Estimated by a model fitted to DFT

| Formula | Symmetry | Case | Functional | Remark | Result |
|---|---|---|---|---|---|
| 4H-silicon carbide | P6₃mc | bismuth-carbon pair (Bi_C–C_Si) | ML-predicted HSE06 | shallow levels aren't counted | transition level above valence band (+2/+1) 0.42 eV |
| monoclinic hafnium oxide | P2₁/c | carbon-lithium pair (C_Hf–Li_Hf) | ML-predicted HSE06 | shallow levels aren't counted | transition level above valence band (-3/-5) 4.88 eV |
| rutile (titanium dioxide) | - | indium-antimony pair (In_Ti–Sb_Ti) | ML-HSE06 | shallow levels aren't counted | transition level above valence band (+2/+1) 0.24 eV |
| gallium nitride (GaN) | - | yttrium-gallium pair (Y_Ga–Gaᵢ) | ML-HSE06 | shallow levels aren't counted | transition level above valence band (+1/-1) 3.1 eV |
| monoclinic gallium oxide | - | beryllium-tantalum pair (Be_Ga–Ta_Ga) | ML-HSE06 | shallow levels aren't counted | transition level above valence band (+2/+1) 0.35 eV |
| alpha-quartz silica | P3₂21 | arsenic-tellurium pair (As_O–Te_O) | ML-predicted HSE06 | shallow levels aren't counted | transition level above valence band (+1/0) 3.43 eV |
| ordered Hf₀.₅Zr₀.₅O₂ | Pc | calcium-fluorine pair (Ca_Zr–F_O), alloy in an ordered configuration | ML-HSE06 | shallow levels aren't counted | transition level above valence band (-1/-3) 5.52 eV |
| theta-alumina | - | barium-sodium pair (Ba_Al–Na_Al) | ML-HSE06 | shallow levels aren't counted | transition level above valence band (-1/-2) 2.1 eV |